Machine-learning estimates, not calculations

4H-SiC (P63mc), complex of Be on the Si site and a Na interstitial by ML-predicted HSE06 (remark: shallow levels aren't counted) → transition level for 0/-1 relative to the VBM 0.55 eV
periclase (MgO), Br-on-O substitution immediately neighbouring the Sn_Mg substitutional defect by ML-HSE06 (remark: shallow levels aren't counted) → 0/-1 thermodynamic level (from VBM) 6.06 eV
bromellite (BeO), nearest-neighbor pair of a Cl atom at an interstitial site and a N_O substitution by ML-estimated HSE06 (remark: shallow levels aren't counted) → energy of the +2/+1 transition above the valence band top 0.76 eV
wurtzite AlN (P63mc), single As atom replacing Al directly beside a single Al vacancy by ML-predicted HSE06 (remark: shallow levels aren't counted) → transition level for +2/+1 relative to the VBM 0.73 eV